Machine-learning estimates for possibly hypothetical materials:

Y2HfAs3 [P-3m1]; ML-r2SCAN meta-GGA; electrical resistivity at 300 K 23.1 μΩ cm
Ce9Th7Cr3In15 [R3m]; ML-r2SCAN meta-GGA; electrical resistivity at 300 K 143 μΩ cm
LaFeSiN [P4/nmm]; ML-r2SCAN meta-GGA; electrical resistivity at 300 K 45.0 μΩ cm
Nd4N3Br [P63/mmc]; ML-r2SCAN meta-GGA; electrical resistivity at 300 K 86 μΩ cm